Calculated results with some random noise added

At the approximate HSE06 level, a defect pair of Zr substituting for Hf and Ta substituting for Hf (Zr(Hf)–Ta(Hf)) in ferroelectric orthorhombic hafnium(IV) oxide shows an E_b ((Ta(Hf)–Zr(Hf))⁻¹ from Ta(Hf)⁻¹ + Zr(Hf)⁰, > 0 is attractive) of -0.3 eV.